Machine-learning estimates, not calculations

estimated HSE06 run on sapphire (Al2O3), empty O lattice site and Fe occupying one Al site on neighbouring sites finished: binding energy (positive if they attract) (Fe_Al(0) + v_O(0) → Fe_Al–v_O(0)) = 1.69 eV
ML-predicted HSE06 run on InGaZnO4 [P2/m], complex of Sn substituting for Zn and substitutional Zr on the Zn sublattice, an ordered alloy finished: binding energy (positive if they attract) (Sn_Zn(+1) + Zr_Zn(+2) + e⁻ → Sn_Zn–Zr_Zn(+2)) = -0.18 eV
ML-HSE06 run on polar orthorhombic HfO2 [Pca21], C_O-Re_Hf pair finished: binding energy associated with C_O(-2) + Re_Hf(-5) → C_O–Re_Hf(-7) = -0.95 eV
surrogate HSE06 run on In0.5Ga0.5As, with In and Ga in alternate (001) planes (the real alloy is mostly random), substitutional Mn on the In sublattice beside Mg at a Ga site finished: binding energy evaluated at mid-gap = -0.07 eV
ML-predicted HSE06 run on fluorite CeO2, complex of Al substituting for Ce and one Cl atom in place of a host O atom at nearest-neighbour separation finished: neutral complex dissociation energy = 3.95 eV
estimated HSE06 run on hexagonal La2O3, nearest-neighbor pair of Zr at a La site and Be on the La site finished: binding energy (positive if they attract) (Be_La(+2) + Zr_La(+1) → Be_La–Zr_La(+3)) = 0.28 eV
estimated HSE06 run on zinc-blende GaAs [F-43m], Sc on Ga's site next to interstitial H finished: binding energy (positive if they attract) (between neutral defects) = 0.25 eV
ML-HSE06 run on silicon, interstitial Cu next to interstitial Na finished: binding energy (attraction positive) for Cu_i(0) + Na_i(+1) + e⁻ → Cu_i–Na_i(0) = 0.37 eV
ML-HSE06 run on hafnon, HfSiO4, Mn_i defect and one Lu atom in place of a host Si atom side by side finished: binding energy (Fermi level at mid-gap) = 0.82 eV
estimated HSE06 run on monoclinic ZrO2 [P21/c], complex of a F_O substitution and In substituting for Zr finished: binding energy (positive if they attract) (Fermi level at the conduction band's bottom) = 0.75 eV
ML-HSE06 run on 3C-SiC, nearest-neighbour pair of an extra O atom between lattice sites and Zn occupying one C site finished: binding energy of the 0 complex = 1.33 eV
estimated HSE06 run on wurtzite GaN, nearest-neighbour pair of Si on the Ga sublattice and Y on the Ga sublattice finished: energy lowering upon pairing, Si_Ga(+1) + Y_Ga(0) → Si_Ga–Y_Ga(+1) = 0.14 eV
ML-estimated HSE06 run on diamond (C), Be in place of one C atom paired with a Cu atom at an interstitial site finished: neutral binding energy = 5.54 eV
ML-HSE06 run on Ge-I, extra Cu atom between lattice sites with the B-on-Ge substitution as its nearest neighbour finished: complex binding energy with E_F at the valence band's top = 0.39 eV
ML-predicted HSE06 run on beta-Si3N4 [P63/m], Ba on Si's site next to Sn on Si's site finished: binding energy of the pair in charge state 0 = 0.5 eV
surrogate HSE06 run on rutile SnO2 [P42/mnm], Ca at a Sn site next to In replacing a Sn atom finished: binding energy associated with Ca_Sn(0) + In_Sn(0) → Ca_Sn–In_Sn(0) = 0.95 eV